Calculated results with some random noise added

[approximate HSE06] monoclinic ZrO₂ (space group P2₁/c), Si–F defect pair (Si(Zr)–Fᵢ) (remark: Si_Zr–F_i(+1) can rearrange into a lower defect; Si_Zr–F_i can rearrange into a lower defect; the host may rearrange around Si_Zr–F_i(+1); the host may rearrange around Si_Zr–F_i(+2)): transition level ε(2+/+) measured from the VBM = 0.47 eV